Estimates, from a fitted model

For each compound: ML-estimated melting point [kelvin]; ML-estimated formation enthalpy [eV/at.]
BaRbI3 is 861 -1.93
GaYb3O6 is 2330 -3.41
Ce4Nd2Si4Ir2O21 is 1975 -3.15
diphosphorus trisulfide is 576 -0.25
CdDy is 1447 -0.40
LiK2As is 962 -0.56
SrPrO3 is 2203 -3.30
CsBr13 is 341 -0.34
HfYb2 is 1299 -0.02
Sc2Sr3F12 is 1263 -4.26
HfCs2SiO5 is 1732 -3.06
Na3SbTe3 is 797 -0.72
Sr3Si2O7 is 1968 -3.40
Hf2Pt is 2323 -0.89
tellurium(II) iodide is 544 -0.09
Bi2Na is 697 -0.24
Sm2OCl4 is 1151 -2.99
CuS3 is 672 -0.10
LaRu3 [Pm-3m] is 1642 0.02
Tl3P2Br9 is 578 -0.65
SnLi2Mn is 1088 -0.29
Sn3Ca2 is 1089 -0.58
Cd3Li is 715 -0.19
VTiK3O7 is 1229 -2.54